Formula & Space group & Case & Functional & Remark & Result \\
\hline
ordered ZrTiSb0.5As0.5 & No. 107 & - & ML-r²SCAN & - & formation energy per atom -0.93 eV atom⁻¹ \\
Ge(100) covered by Nb3Ga & - & - & ML-r²SCAN with HSE06 band edges & this method failed a lab check & n-type Schottky barrier 0.49 eV \\
Ag3 Ge2 P6 Sn3 & No. 8 & oxygen dopant on a phosphorus site (OP), under the most favorable growth conditions for the defect & ML-r²SCAN with HSE06 band edges & further charges may be stable & defect formation energy at mid-gap 1.97 eV \\
Cl1 Cs1 O4 & No. 88 & - & ML-r²SCAN & - & static k value 5.19 \\